# Output of a DFT surrogate for materials that may not exist (not calculations)

1. SnAg₃F₇ (Cm): ML-DFT-r2SCAN band strength A of the most intense IR absorption 304 km/mol
2. Mg₂HfGe (P4/mmm): ML-DFT-r2SCAN CIELAB lightness L* 75.9
3. MnBiGeO₅ (Pbam): ML-r2SCAN+U dE_g/dP -8 meV/GPa
4. TbBiO (Pnma): ML-DFT-r2SCAN TD derived from the average phonon frequency 364 K
5. Pb₆Sb₃V₅Se₁₉ (Amm2): ML-r2SCAN+rVV10 volume 25.0 Å³/atom
6. ordered PdIn₀.₂₅Ga₀.₇₅ (R3): ML-DFT-r2SCAN speed of longitudinal sound waves 4.55 km/s
7. Al₆Ba₂As₃ (P-62m): ML-DFT-r2SCAN reflectance at the dip 42.9 %
8. Dy₃YbCa₈Te₈ (P-3m1): ML-DFT-HSE06 (remark: 4f levels left out) predicted band gap including spin-orbit coupling 0.11 eV